A fitted model's guesses for known or invented materials (not calculations)

crystal	symmetry	system	method	result
Sr$_{2}$Pt$_{4}$InGe$_{3}$	P$\bar{4}$m2	-	ML-r2SCAN meta-GGA	absorption of a small sphere in water (400 to 700 nm) 28.4 μm²/μm³
Bi3O4F2	Pmn21	-	ML-r2SCAN+U	Young's modulus 83 GPa
Sr$_{3}$Ge$_{4}$Cu$_{2}$	C2/m	-	ML-r2SCAN meta-GGA	least unscreened plasma energy over polarisations 1.84 eV
KNaPtF6	P312	at 300 K	ML-r2SCAN+rVV10	lattice thermal conductivity in 100 nm grains 1.10 W/(m K)